# Surrogate-model predictions for real and hypothetical materials (not first-principles results)

Calculations on Ag₂Y₇CaSi₆As₄ (space group R3m) with ML-DFT-r2SCAN yield a shear modulus μ of 53 GPa.